Machine-learning estimates, not calculations

{"formula": "wurtzite GaN", "sg": "P63mc", "case": "vacancy of N next to a vacancy of N", "xc": "surrogate HSE06", "remark": "shallow levels aren't counted", "transition level above valence band (+4/+2) [eV]": 0.1}
{"formula": "wurtzite ZnO", "case": "Si(O)-Cl(O)", "xc": "ML-estimated HSE06", "binding energy (positive if they attract) (between neutral defects) [eV]": 0.17}
{"formula": "InGaZnO4", "sg": "P2/m, monoclinic", "case": "Ti(In)-Lu(Zn), an ordered alloy", "xc": "ML-predicted HSE06", "binding energy (positive if they attract) (Lu_Zn(+1) + Ti_In(+1) → Lu_Zn–Ti_In(+2)) [eV]": -0.13}
{"formula": "alpha-Al2O3", "sg": "R-3c", "case": "Cl on O's site next to Ga on O's site", "xc": "ML-estimated HSE06", "remark": "shallow levels aren't counted", "transition level above valence band (+6/+4) [eV]": 1.22}
{"formula": "monoclinic ZrO2", "sg": "P21/c", "case": "Se on O's site next to Ti on Zr's site", "xc": "ML-HSE06", "binding energy (positive if they attract) (Se_O(0) + Ti_Zr(-2) → Se_O–Ti_Zr(-2)) [eV]": 0.6}
{"formula": "h-BN", "case": "Cu(i)-Na(B)", "xc": "ML-predicted HSE06", "binding energy (positive if they attract) (Fermi level at the valence band's top) [eV]": 2.15}
{"formula": "cubic CdTe", "case": "F(i)-Li(Cd)", "xc": "ML-predicted HSE06", "binding energy (positive if they attract) (Li_Cd(-1) + F_i(0) → Li_Cd–F_i(-1)) [eV]": 0.26}
{"formula": "m-HfO2", "case": "C(Hf)-As(Hf)", "xc": "ML-HSE06", "remark": "shallow levels aren't counted", "transition level above valence band (-5/-7) [eV]": 5.54}
{"formula": "hexagonal La2O3", "sg": "P-3m1", "case": "Mg on La's site next to interstitial Ni", "xc": "ML-HSE06", "binding energy (positive if they attract) (Mg_La(-1) + Ni_i(-2) → Mg_La–Ni_i(-3)) [eV]": 0.31}
{"formula": "alpha-quartz GeO2", "case": "Lu(Ge)-C(O)", "xc": "surrogate HSE06", "binding energy (positive if they attract) (C_O(0) + Lu_Ge(-1) → C_O–Lu_Ge(-1)) [eV]": -0.32}
{"formula": "zircon-type HfSiO4", "case": "Na(i)-N(i)", "xc": "surrogate HSE06", "binding energy (positive if they attract) (N_i(+1) + Na_i(+1) → N_i–Na_i(+2)) [eV]": -0.07}
{"formula": "3C-SiC", "sg": "F-43m", "case": "interstitial Be next to interstitial K", "xc": "surrogate HSE06", "binding energy (positive if they attract) (Be_i(+2) + K_i(+1) → Be_i–K_i(+3)) [eV]": -0.68}
{"formula": "2H-MoS2", "sg": "P6_3/mmc, hexagonal", "case": "Ni(i)-Si(Mo)", "xc": "estimated HSE06", "remark": "shallow levels aren't counted", "transition level above valence band (0/-1) [eV]": 0.59}
{"formula": "zinc-blende GaAs", "case": "C(i) migration, 2+ charge state", "xc": "estimated r²SCAN", "migration barrier [eV]": 1.03}
{"formula": "rhombohedral LaAlO3", "case": "Na(i)-V(La)", "xc": "ML-estimated HSE06", "remark": "shallow levels aren't counted", "transition level below conduction band (0/-1) [eV]": 4.68}
{"formula": "wurtzite AlN", "sg": "P63mc", "case": "As on N's site next to Mg on Al's site", "xc": "surrogate HSE06", "binding energy (positive if they attract) (As_N(+3) + Mg_Al(0) → As_N–Mg_Al(+3)) [eV]": 2.3}
{"formula": "zinc-blende ZnS", "case": "Ta(i) migration, 3+ charge state", "xc": "ML-predicted r²SCAN", "migration barrier [eV]": 1.22}
{"formula": "ZrN", "sg": "Fm-3m", "case": "Ba migration by the vacancy mechanism, rock-salt, on Zr's site, paired with a vacancy of Zr", "xc": "estimated r²SCAN", "migration barrier [eV]": 3.78}
{"formula": "bixbyite In2O3", "case": "H(i)-La(In)", "xc": "ML-predicted HSE06", "binding energy (positive if they attract) (Fermi level at mid-gap) [eV]": 0.18}
{"formula": "zinc-blende BAs", "case": "Ta(i) migration, 4+ charge state", "xc": "estimated r²SCAN", "migration barrier [eV]": 2.75}
{"formula": "tungstenite (WS2)", "sg": "P6_3/mmc, hexagonal", "case": "O(S)-B(W)", "xc": "ML-predicted HSE06", "remark": "shallow levels aren't counted", "transition level above valence band (0/-1) [eV]": 0.19}
{"formula": "beta-Si3N4", "case": "Nb(Si)-As(N)", "xc": "surrogate HSE06", "remark": "shallow levels aren't counted", "transition level above valence band (-1/-2) [eV]": 5.37}
{"formula": "beta-Ga2O3", "sg": "C2/m, monoclinic", "case": "Zn(Ga)-Sr(Ga)", "xc": "estimated HSE06", "remark": "shallow levels aren't counted", "transition level above valence band (-1/-2) [eV]": 1.63}
{"formula": "zinc-blende GaP", "case": "vanadium interstitial neighboring a beryllium interstitial", "xc": "ML-estimated HSE06", "binding energy (positive if they attract) (between neutral defects) [eV]": 0.93}
{"formula": "rutile TiO2", "sg": "P42/mnm", "case": "Ag on Ti's site next to Ti on O's site", "xc": "estimated HSE06", "remark": "shallow levels aren't counted", "transition level below conduction band (-1/-2) [eV]": 0.34}
{"formula": "wurtzite BeO", "case": "selenium–vacancy pair moving on the oxygen sublattice, 2+ charge state", "xc": "surrogate r²SCAN", "migration barrier [eV]": 4.22}
{"formula": "zinc-blende InP", "case": "Hf(i) migration, neutral charge state", "xc": "ML-predicted r²SCAN", "migration barrier [eV]": 1.33}
{"formula": "diamond cubic Si", "sg": "Fd-3m, cubic", "case": "C(Si)-Be(Si)", "xc": "estimated HSE06", "binding energy (positive if they attract) (Be_Si(-2) + C_Si(0) → Be_Si–C_Si(-2)) [eV]": 0.15}
{"formula": "periclase (MgO)", "case": "F(i)-S(O)", "xc": "ML-HSE06", "binding energy (positive if they attract) (S_O(0) + F_i(+1) → S_O–F_i(+1)) [eV]": 2.19}
{"formula": "sinoite (Si2N2O)", "case": "Si(i)-V(N)", "xc": "estimated HSE06", "remark": "shallow levels aren't counted", "transition level above valence band (+1/0) [eV]": 3.79}
{"formula": "HfZrO4", "sg": "Pc", "case": "B on Zr's site next to interstitial H, an ordered alloy", "xc": "ML-predicted HSE06", "binding energy (positive if they attract) (B_Zr(+1) + H_i(+1) → B_Zr–H_i(+2)) [eV]": 0.95}
{"formula": "cubic Y2O3", "sg": "Ia-3, cubic", "case": "Zr(Y)-Sn(Y)", "xc": "surrogate HSE06", "remark": "shallow levels aren't counted", "transition level below conduction band (0/-1) [eV]": 0.6}